Properties predicted by machine learning for real and hypothetical materials

At the ML-DFT-HSE06 level, iron replacing potassium in BeK<sub>4</sub>As<sub>2</sub> (R-3m, rhombohedral) (remark: further charges may be stable) shows an E(0/+1) - E<sub>VBM</sub> of 1.0 eV.

At the ML-r2SCAN+rVV10 with HSE06 band edges level, P on Sn's site in Ag2CdSnSeS3 (Cm) (remark: further charges may be stable) shows an E(0/+1) - E<sub>VBM</sub> of 1.1 eV.

At the ML-DFT-HSE06 level, the niobium self-interstitial in NbCu<sub>3</sub>Se<sub>4</sub> (P-43m, cubic) (remark: further charges may be stable) shows an E(0/+1) - E<sub>VBM</sub> of 1.5 eV.

At the ML-DD-RSH-CAM level, an aluminum-on-nitrogen antisite defect in ordered Sc<sub>0.125</sub>Al<sub>0.875</sub>N (Cm, monoclinic) (remark: further charges may be stable) shows an E(0/+1) - E<sub>VBM</sub> of 4.0 eV.

According to ML-r2SCAN with HSE06 band edges, a zinc-on-oxygen antisite defect in Be<sub>3</sub>ZnO<sub>4</sub> (I-42m, tetragonal) (remark: further charges may be stable) has an E(0/+1) - E<sub>VBM</sub> of 4.0 eV.

At the ML-r2SCAN+rVV10 with HSE06 band edges level, Cl on S's site in Ba3Sb2S7 (C2/c) (remark: further charges may be stable) shows an E(0/+1) - E<sub>VBM</sub> of 1.5 eV.

According to ML-r2SCAN+rVV10 with HSE06 band edges, S on Sb's site in Ba5Sb4 (Cmce) (remark: further charges may be stable) has an E(0/+1) - E<sub>VBM</sub> of 0.4 eV.

According to ML-r2SCAN with HSE06 band edges, chlorine replacing oxygen in TiSr<sub>6</sub>O<sub>8</sub> (Fm-3m, cubic) (remark: further charges may be stable) has an E(0/+1) - E<sub>VBM</sub> of 3.8 eV.

According to ML-r2SCAN+rVV10 with HSE06 band edges, a sulfur vacancy in MgY<sub>2</sub>S<sub>4</sub> (P2<sub>1</sub>3, cubic) (remark: further charges may be stable) has an E(0/+1) - E<sub>VBM</sub> of 2.8 eV.

At the ML-r2SCAN with HSE06 band edges level, interstitial H in Ru2Ge3 (Pbcn) (remark: further charges may be stable) shows an E(0/+1) - E<sub>VBM</sub> of 0.9 eV.

According to ML-DD-RSH-CAM, arsenic replacing selenium in PtNa<sub>2</sub>Se<sub>2</sub> (Cmc2<sub>1</sub>, orthorhombic) (remark: further charges may be stable) has an E(0/+1) - E<sub>VBM</sub> of 0.3 eV.

According to ML-r2SCAN with HSE06 band edges, sulfur replacing fluorine in Ruddlesden-Popper Zn<sub>2</sub>K<sub>3</sub>F<sub>7</sub> (remark: further charges may be stable) has an E(0/+1) - E<sub>VBM</sub> of 1.8 eV.

At the ML-r2SCAN+rVV10 with HSE06 band edges level, the cadmium self-interstitial in ordered Zn<sub>0.25</sub>Cd<sub>0.75</sub>Te (P-43m, cubic) (remark: further charges may be stable) shows an E(0/+1) - E<sub>VBM</sub> of 1.5 eV.

At the ML-DFT-HSE06 level, Al on Si's site in SiP2O7 (P63/m) (remark: further charges may be stable) shows an E(0/+1) - E<sub>VBM</sub> of 0.2 eV.

At the ML-r2SCAN+rVV10 with HSE06 band edges level, fluorine replacing selenium in Mg<sub>3</sub>Te<sub>2</sub>Se (Cc, monoclinic) (remark: further charges may be stable) shows an E(0/+1) - E<sub>VBM</sub> of 2.4 eV.

According to ML-r2SCAN+rVV10 with HSE06 band edges, aluminum replacing magnesium in ordered MgBr<sub>0.5</sub>Cl<sub>1.5</sub> (R-3m, rhombohedral) (remark: further charges may be stable) has an E(0/+1) - E<sub>VBM</sub> of 4.9 eV.